Estimated by a model fitted to DFT

{"formula": "Al2O3", "case": "interstitial Mn, q = +4, θ-phase", "xc": "ML-estimated r2SCAN", "rate-limiting migration barrier [eV]": 1.71}
{"formula": "B3 AlAs", "case": "Na-on-Al substitution next to C substituting for As", "xc": "estimated HSE06", "remark": "shallow levels aren't counted", "position of the -2/-3 level above the VBM [eV]": 1.36}
{"formula": "alpha-quartz SiO2", "sg": "P3221", "case": "Y_Si-Li_i pair", "xc": "ML-HSE06", "pair binding energy at total charge +1 [eV]": 0.72}
{"formula": "HfZrO4", "sg": "Pc", "case": "Cd on Zr's site next to Sc on Zr's site, an ordered alloy", "xc": "estimated HSE06", "remark": "shallow levels aren't counted", "ε(0/-1) referenced to the valence band edge [eV]": 0.95}
{"formula": "diamond cubic Si", "sg": "Fd-3m", "case": "interstitial Cu atom directly beside P occupying one Si site", "xc": "estimated HSE06", "stabilization energy of the pair in P_Si(+1) + Cu_i(0) + e⁻ → P_Si–Cu_i(0) [eV]": 0.45}
{"formula": "2H-WSe2", "case": "nearest-neighbor pair of a Na interstitial and Si on the W site", "xc": "ML-HSE06", "remark": "shallow levels aren't counted", "transition level above valence band (+1/0) [eV]": 0.02}
{"formula": "HfO2", "case": "C on interstitial sites carrying total charge +2, monoclinic", "xc": "ML-HSE06", "migration energy [eV]": 1.37}
{"formula": "BAs", "sg": "F-43m", "case": "Hf in interstitial configuration [+1], zinc-blende", "xc": "ML-predicted r2SCAN", "energy barrier for diffusion (excluding formation) [eV]": 2.69}